Surrogate-model predictions

Calculations on P-6m2 WC (11-20) with a Pm-3m TmAu (111) overlayer with surrogate r2SCAN+rVV10 yield a W_sep of 3.4 J/m^2.
With surrogate r2SCAN+rVV10, we obtain for Fm-3m YH2(110) on P42/mnm TaO2(100) a W_sep of 1.9 J/m^2.
With surrogate r2SCAN+rVV10, we obtain for P4mm PbTiO3(100) on Fdd2 Au2O3(110) a W_sep of 2.1 J/m^2.
With surrogate r2SCAN+rVV10, we obtain for Fm-3m Pd(111) on I-42d CuInSe2(101) (remark: this method failed a lab check: work of separation) a W_sep of 1.8 J/m^2.
Calculations on P4/mbm Nb3Si2 (100) with a P-3m1 HfTe2 (0001) overlayer with surrogate r2SCAN+rVV10 yield a W_sep of 1.5 J/m^2.
With surrogate r2SCAN+rVV10, we obtain for Fm-3m Co2FeAl (111) with a Fm-3m NdS (100) overlayer a W_sep of 2.1 J/m^2.
With surrogate r2SCAN+rVV10, we obtain for Pm-3m BaSnO3 (100) with a C2/m HgCdO2 (11-1) overlayer a W_sep of 1 J/m^2.
With surrogate r2SCAN+rVV10, we obtain for Fm-3m Rh (111) with an I4/mmm TaNi2 (001) overlayer a W_sep of 5 J/m^2.
With surrogate r2SCAN+rVV10, we obtain for Fm-3m SrF2 (111) with a P-3m1 Ta2C (0001) overlayer (remark: this method failed a lab check: work of separation) a W_sep of 0.6 J/m^2.
Calculations on Pm-3m NbIr3 (100) with a Fd-3m NdPt2 (111) overlayer with surrogate r2SCAN+rVV10 yield a W_sep of 4.5 J/m^2.
Calculations on R-3m PtCoO2(01-12) on P4/mmm MnIr(101) with surrogate r2SCAN+rVV10 yield a W_sep of 2.9 J/m^2.
With surrogate r2SCAN+rVV10, we obtain for P21/m MoTe2(001) on P-31m InSiTe3(0001) (remark: this method failed a lab check: work of separation) a W_sep of 0.3 J/m^2.
With surrogate r2SCAN+rVV10, we obtain for P21/c Pb2O3 (10-1) with an Ibam SiS2 (010) overlayer a W_sep of 0.3 J/m^2.
With surrogate r2SCAN+rVV10, we obtain for TaN-terminated Ta2N (11−21) covered by Pt3Sn (111) (remark: this method has passed no lab check, and failed one on pairs that react) a W_sep of 3.9 J/m^2.
With surrogate r2SCAN+rVV10, we obtain for P63/mmc Be (10-10) with a Fm-3m LaMg3 (110) overlayer a W_sep of 2.4 J/m^2.
With surrogate r2SCAN+rVV10, we obtain for Pm-3m SrHg (111) with a Fm-3m NiSi2 (111) overlayer a W_sep of 1.7 J/m^2.